Compound, Symmetry, Case, Theory, Remark, Result
Ca2Ag4SnBi3, P-4m2, -, ML-r2SCAN+rVV10, -, formation energy with spin-orbit coupling -0.26 eV/atom
Cd2TeSe, P-4m2, "N on Se's site, in the growth that favours it most", ML-r2SCAN+rVV10 with HSE06 band edges, further charges may be stable, formation energy with Fermi level at valence band top (charge -1) 3.58 eV